# Output of a DFT surrogate for real and hypothetical materials (not calculations)

ML-r2SCAN meta-GGA run on NiHfGe in F-43m finished: static relative permittivity = 22.4
ML-r²SCAN+rVV10 with HSE06 band edges run on TaC(100)/ML h-BN (remark: this method failed a lab check) finished: electron injection barrier = 2.00 eV